{"compound": "Mn10V5FeCu2", "space_group": "No. 99", "method": "ML-r2SCAN+rVV10", "ΔE_f [eV atom⁻¹]": -0.1}
{"compound": "RbAl2MoS2F9", "space_group": "No. 9", "method": "ML-r2SCAN", "average electron effective mass [m_0]": 13}
{"compound": "GaCo2Al3 (0001) surface", "space_group": "No. 191", "method": "ML-r2SCAN", "γ_surf [J m⁻²]": 1.7}
{"compound": "Ca4Al2Sb2Se3", "space_group": "No. 12", "system": "neutral Ca vacancy defect, under calcium-rich conditions", "method": "ML-r2SCAN+rVV10", "defect formation enthalpy ΔH_f [eV]": 3.2}
{"compound": "ZnO/AlxGa1−xN (x = 0.4375), (0001) orientation, at the in-plane lattice constant of GaN", "method": "ML-HSE06 + spin-orbit coupling", "remark": "this method failed a lab check", "CBO (Al0.4375Ga0.5625N relative to ZnO) [eV]": 0.9}
{"compound": "Cs2AgBr7 (101) surface", "space_group": "No. 139", "method": "ML-r2SCAN+rVV10", "ionization potential [eV]": 6.4}
{"compound": "Ti3Hf on an Al2O3 substrate, interfacial oxygen 7 nm⁻²", "method": "ML-r2SCAN", "remark": "a learned potential made the glass", "unrelaxed work of adhesion [J m⁻²]": 2.5}
{"compound": "Sr2InGa10", "space_group": "No. 225", "method": "ML-PBEsol + spin-orbit coupling", "room-temperature resistivity [micro-ohm cm]": 26}
{"compound": "Pnma MoO3(100) on top of P4/nmm SrTiN2(001)", "method": "ML-r2SCAN+rVV10 with HSE06 band edges", "VBO (MoO3 relative to SrTiN2) [eV]": -2.4}
{"compound": "amorphous S0.45Se0.28As0.27", "method": "ML-r2SCAN", "remark": "a learned potential made the glass", "static dielectric constant": 8}
{"compound": "molybdic oxide", "space_group": "No. 2", "system": "Cr dopant on a Mo site", "method": "ML-r2SCAN with HSE06 band edges", "remark": "further charges may be stable", "(−/0) charge transition level above the VBM [eV]": 2.2}
{"compound": "CdZnSi2N4", "space_group": "No. 82", "system": "In dopant on a Cd site, growth conditions giving the lowest defect formation energy", "method": "ML-r2SCAN with HSE06 band edges", "remark": "further charges may be stable", "formation energy ΔE_f with the Fermi level at the center of the bandgap [eV]": -0.2}